Machine-learning estimates, not calculations

* α-Al2O3 (space group R-3c), Ca substituting for Al paired with the Fe_Al substitutional defect at nearest-neighbour distance: ML-estimated HSE06 (remark: shallow levels aren't counted) transition level above valence band (-1/-2) 4.8 eV
* monoclinic ZrO2, S_O substitution next to a K interstitial: ML-estimated HSE06 fixed-charge binding energy for S_O(0) + K_i(+1) → S_O–K_i(+1) 0.19 eV
* α-quartz SiO2 (space group P3221), nearest-neighbour pair of Ba substituting for Si and Sn occupying one Si site: ML-HSE06 binding energy of the 0 complex 0.86 eV
* silicon, interstitial Na next to interstitial O: ML-estimated HSE06 charge-neutral pair binding energy 0.35 eV
* wurtzite GaN, complex of Fe replacing a Ga atom and Mn replacing a Ga atom: ML-HSE06 (remark: shallow levels aren't counted) ε(0/-1) − E_V 1.59 eV
* hexagonal La2O3 (space group P-3m1), silicon on the lanthanum site next to a Na_i interstitial: ML-estimated HSE06 defect-pair binding energy for Si_La(-1) + Na_i(+1) → Si_La–Na_i(0) 0.63 eV
* ZnTe (space group F-43m), He interstitial [+2], zinc-blende: ML-HSE06 migration enthalpy 0.78 eV
* HfSiO4 (space group I41/amd), copper in place of one hafnium atom paired with a P_Hf substitution: ML-estimated HSE06 charge-neutral pair binding energy 5.01 eV
* 4H-SiC, P on Si's site next to a vacancy of C: ML-HSE06 binding energy of the neutral pair 2.41 eV
* GaSb (space group F-43m), calcium migration by the vacancy mechanism, zinc-blende, on Ga's site, paired with a vacancy of Ga, charge -2: ML-predicted r2SCAN migration barrier 2.05 eV
* zinc-blende GaAs (space group F-43m), complex of Se occupying one As site and a single Si atom replacing As at nearest-neighbour separation: surrogate HSE06 binding energy in the neutral charge state 1.63 eV
* β-Si3N4, Si at a site normally held by N next to Ba on the Si sublattice: ML-estimated HSE06 binding energy (positive if they attract) (Ba_Si(-2) + Si_N(+1) → Ba_Si–Si_N(-1)) 2.65 eV
* wurtzite BeO, complex of Ge at a Be site and interstitial H: ML-estimated HSE06 (remark: shallow levels aren't counted) +1/-1 ionization level above the VBM 6.19 eV
* MgO (space group Fm-3m), As_Mg-Li_i pair: ML-predicted HSE06 (remark: shallow levels aren't counted) ε(+2/0) referenced to the valence band edge 4.34 eV
* SiGe, ordered as zinc blende (the real alloy is random), B_Ge-Sb_Ge complex: estimated HSE06 pair binding energy at total charge 0 0.32 eV
* bulk hexagonal BN, V_B-F_i pair: ML-HSE06 energy gain upon v_B(-1) + F_i(-1) → v_B–F_i(-2) 1.22 eV